Estimated by a model fitted to DFT

| Crystal | Theory | Remark | Work of separation (WoS) [J/m^2] |
|---|---|---|---|
| Im-3m W(100) on I41/a BaAu2O4(101) | estimated r²SCAN+rVV10 | this method failed a lab check: work of separation | 2.99 |